Surrogate-model predictions

ML-predicted r²SCAN+rVV10 run on Cmcm ScGe2(010) on I4/m Nb5Se4(110) finished: work of separation = 1.47 J/m²
ML-predicted r²SCAN+rVV10 run on monoclinic CuAl(001) covered by cubic lutetium monosulfide (100) finished: work of separation = 1.95 J/m²
ML-predicted r²SCAN+rVV10 run on hexagonal thulium(10-10) covered by hexagonal Pt2Si3(0001) finished: work of separation = 3.67 J/m²
ML-predicted r²SCAN+rVV10 run on C2/c Cu6Sn5(001) on Pnma TaVO5(100) (remark: this method failed a lab check: work of separation) finished: work of separation = 0.55 J/m²
ML-predicted r²SCAN+rVV10 run on cubic dirhodium phosphide (100) covered by cubic yttrium sesquicarbide (100) finished: work of separation = 3.62 J/m²
ML-predicted r²SCAN+rVV10 run on tetragonal Ti4O5(100) covered by cubic vanadium nitride (100) finished: work of separation = 2.23 J/m²
ML-predicted r²SCAN+rVV10 run on indium monoselenide (0001) [P63/mmc] covered by cubic zirconium carbide (100) (remark: this method failed a lab check: work of separation) finished: work of separation = 0.52 J/m²
ML-predicted r²SCAN+rVV10 run on tetragonal niobium tetratelluride (110) covered by tetragonal ditantalum boride (101) finished: work of separation = 2.59 J/m²
ML-predicted r²SCAN+rVV10 run on Pnma MoGe2(001) on Cmce KO(110) (remark: this method failed a lab check: work of separation) finished: work of separation = 1.94 J/m²
ML-predicted r²SCAN+rVV10 run on orthorhombic Li2PdO2(001) covered by tetragonal NbRu(111) (remark: this method failed a lab check: work of separation) finished: work of separation = 2.34 J/m²
ML-predicted r²SCAN+rVV10 run on cubic silicon(100) covered by tetragonal K2HgO2(001) finished: work of separation = 2.68 J/m²
ML-predicted r²SCAN+rVV10 run on rhombohedral CaSnF6(01-12) covered by tetragonal Cs2HgO2(110) finished: work of separation = 0.58 J/m²
ML-predicted r²SCAN+rVV10 run on orthorhombic bismuth niobate (100) covered by cubic praseodymium hexaboride (111) (remark: this method failed a lab check: work of separation) finished: work of separation = 1.26 J/m²
ML-predicted r²SCAN+rVV10 run on cubic yttrium platinum antimonide (110) covered by rhombohedral RbNdSe2(10-14) finished: work of separation = 0.75 J/m²
ML-predicted r²SCAN+rVV10 run on orthorhombic V6Si5(110) covered by orthorhombic Fe3Al2Si4(021) finished: work of separation = 3.56 J/m²
ML-predicted r²SCAN+rVV10 run on hexagonal ThNi2(0001) covered by orthorhombic tungsten ditelluride (001) finished: work of separation = 1.42 J/m²
ML-predicted r²SCAN+rVV10 run on P6/mmm TaB2(10-12) on F-43m HfPdSn(100) (remark: this method failed a lab check: work of separation) finished: work of separation = 3.64 J/m²
ML-predicted r²SCAN+rVV10 run on interface between iron(110) and Sr-ended SrVO3(001) (remark: this method has passed no lab check, and failed one on pairs that react) finished: work of separation = 1.21 J/m²
ML-predicted r²SCAN+rVV10 run on cubic trimolybdenum silicide (110) covered by orthorhombic Nb2B3(010) finished: work of separation = 4.73 J/m²
ML-predicted r²SCAN+rVV10 run on silica(101) [P41212] covered by cubic trinickel silicide (111) (remark: this method failed a lab check: work of separation) finished: work of separation = 2.22 J/m²
ML-predicted r²SCAN+rVV10 run on Tl(0001) on KCl(001) (rock salt structure) (remark: this method failed a lab check: a work of adhesion's change between two substrates) finished: work of separation = 0.26 J/m²
ML-predicted r²SCAN+rVV10 run on trigonal MgAl2C2(0001) covered by hexagonal cadmium bromide (0001) finished: work of separation = 0.3 J/m²
ML-predicted r²SCAN+rVV10 run on rhombohedral chromium triiodide (0001) covered by tetragonal niobium arsenide (001) (remark: this method failed a lab check: work of separation) finished: work of separation = 1.57 J/m²
ML-predicted r²SCAN+rVV10 run on cubic zinc selenide (110) covered by tetragonal Ga2AsP(001) [zincblende (100)] finished: work of separation = 0.67 J/m²